Calculated results with some random noise added

## β-Ga₂O₃, migration of the Pd interstitial, q=0
approximate DFT (r2SCAN) results
migration barrier along [0 1 0]: 0.65 eV

## GaSb in F-43m, H migration by the interstitial mechanism, zinc-blende, charge -1
approximate DFT (r2SCAN) results
migration barrier in all three dimensions: 1.06 eV

## HfSiO4 in I41/amd, N migration by the interstitial mechanism, zircon-type, charge +3
approximate DFT (r2SCAN) results
migration barrier in all three dimensions: 2.35 eV

## Mo, migration of the He interstitial
approximate DFT (r2SCAN) results
migration barrier in all three dimensions: 0.08 eV